Formula, Method, Remark, Predicted Tauc gap [eV]
amorphous Si56Cu19Li15Ti10 oxide, ML-r2SCAN with HSE06's shift, a learned potential made the glass; this method failed a lab check, 4.47